Predictions of a model fitted to DFT for real and hypothetical materials (not first-principles results)

Crystal & Space group & Case & Method & Remark & Result \\
\hline
glassy Ag$_{26}$Ti$_{21}$S$_{53}$ (at.%) & - & - & ML-r2SCAN+rVV10 & a learned potential made the glass & Young's modulus E 50.2 GPa \\
Ca3ZrSi2O9 & P21/c & F on O's site, in the growth that favours it most & ML-r2SCAN with HSE06 band edges & further charges may be stable & defect formation energy E^f for a mid-gap Fermi level -0.33 eV \\
SnAg$_2$Cu$_2$Sc$_3$Lu$_4$S$_{14}$ & #2 & - & ML-r2SCAN & - & modulus of rigidity 30.3 GPa \\
lead metavanadate & #12 & - & ML-r2SCAN+U & - & conduction-band effective mass 5.1 m₀ \\
Co3Pt on amorphous ZrO2 with 4.5 O/nm² between them & - & - & ML-r2SCAN & a learned potential made the glass & unrelaxed W$_{ad}$ 2.58 J m-2 \\
glassy (Al$_2$O$_3$)$_{0.359}$(SiO$_2$)$_{0.473}$(B$_2$O$_3$)$_{0.168}$ & - & - & ML-r2SCAN with HSE06's shift & a learned potential made the glass; this method failed a lab check & estimated Tauc optical gap 6.55 eV \\
Nb$_2$YRb$_2$CsO$_8$ & #4 & - & ML-r2SCAN & - & enthalpy of formation -2.84 eV/atom \\
Rb2Cd(SeO3)2 & R-3m & - & ML-HSE06 & - & ε$_{inf}$ 2.92 \\
CuSrSi & #14 & neutral V$_{Cu}$ center, Cu-rich & ML-r2SCAN & - & formation energy 1.06 eV \\
Cu$_3$NiCa$_4$ (211) surface & #25 & - & ML-r2SCAN+rVV10 & - & surface energy 0.84 J m-2 \\
MnAl2 & Pnma & - & ML-r2SCAN & - & compression modulus 90 GPa \\
C$_{13}$H$_{15}$O$_4$V & #4 & - & ML-r2SCAN+rVV10 & - & hole effective mass 11.6 m₀ \\
HfO$_2$(110) [Pca2$_1$] grown on RbHgF$_3$(110) [Pm$\bar{3}$m] & - & - & ML-r2SCAN+rVV10 & this method failed a lab check & interfacial work of separation 1.77 J m-2 \\
Mo$_2$N(101) [I4$_1$/amd] deposited on InSe(0001) [P$\bar{6}$m2] & - & - & ML-r2SCAN+rVV10 with HSE06 band edges & this method failed a lab check & φ$_{Bn}$ 0.63 eV \\
interface of NaNbO$_3$ with SrSnO$_3$ on a (001) KTaO$_3$ substrate & - & - & an ML model of a dielectric-dependent hybrid with spin–orbit coupling & this method failed a lab check & conduction band offset of SrSnO$_3$ with respect to NaNbO$_3$ 0.64 eV \\
AuK$_4$I$_2$Br & #10 & - & ML-HSE06 & - & estimated band gap 4.00 eV \\
P63/mmc Ta2AlC(0001) on Pca21 HfO2(100) & - & - & ML-r2SCAN+rVV10 with HSE06 band edges & this method failed a lab check & φ$_{Bn}$ 1.49 eV \\
AcNaP$_2$S$_6$ & #8 & - & ML-r2SCAN & - & conduction-band effective mass 1.29 m₀ \\
Cu & Fm-3m & dilute Mn solute & ML-r2SCAN & - & ΔH$_{sol}$ (elemental solute reference) 0.16 eV \\
Al$_4$MgFe$_5$ & #123 & - & ML-r2SCAN & - & modulus of rigidity 70 GPa \\
Al$_4$AuPdBa$_2$ & #38 & - & ML-r2SCAN & - & enthalpy of formation -0.60 eV/atom \\
niobium(V) oxide (100) surface & #59 & from the bulk band edges & ML-r2SCAN & - & ionisation energy 7.08 eV \\
Se$_2$Al & #4 & absolute temperature 300 K & ML-r2SCAN+rVV10 & - & isotopically pure lattice thermal conductivity 4.3 W/mK \\
glassy Ge$_{22}$Sb$_{29}$Te$_{28}$Se$_{21}$ (at.%) & - & - & ML-r2SCAN & a learned potential made the glass & static relative permittivity 33.7 \\